A fitted model's guesses for materials that may not exist (not first-principles results)

| Crystal | Theory | Remark | Conduction band offset (Dy₀.₇Ga₀.₃O₀.₉₁N₀.₃₉ minus WS₂) [eV] |
|---|---|---|---|
| amorphous Dy₀.₇Ga₀.₃O₀.₉₁N₀.₃₉/WS₂ monolayer interface | ML-r2SCAN with hybrid band edges | a learned potential made the glass; this method failed a lab check; 4f levels left out | 2.15 |